These calculated values have been blurred a little, so none is exact.

For As_{Ge}-H_{i} in germanium, the E_bind (positive means attraction) for neutral defects expected from approximate HSE06 is 1.26 eV.
In the approximate HSE06 description of Sb_{Si}-Sb_{Si} in zinc-blende Si0.5Ge0.5 (ordered alloy), the E_bind (positive means attraction) for neutral defects is about 0.35 eV.
If approximate HSE06 is used for C on O's site next to C on O's site in HfO2 (Pca21) (remark: a level of C_O–C_O may be missing), the resulting E_bind (positive means attraction) for neutral defects is about 5.10 eV.
Density functional theory with approximate HSE06 puts the E_bind (positive means attraction) for neutral defects for Y_{Hf}-H_{i} in hafnium silicate (I4_1/amd) at about 6.1 eV.
